{"formula": "hexagonal Tl₂InF₉", "sg": "P6₃/m", "xc": "ML-DFT (r2SCAN)", "phonon contribution to the Helmholtz free energy (T = 50 K) [meV/atom]": 44.6}
{"formula": "tetragonal BeNiSn₂As₄", "sg": "I-4", "xc": "ML-DFT (r2SCAN)", "vibrational part of the static dielectric constant": 2.09}
{"formula": "MnAlAg4Te3P2O6", "sg": "I-4", "xc": "ML-r2SCAN+rVV10", "maximum spin moment within an atomic sphere [μ_B]": 4.20}
{"formula": "rhombohedral Ti₃Co₄Si", "sg": "R-3m", "xc": "ML-DFT (r2SCAN)", "AU": 0.089}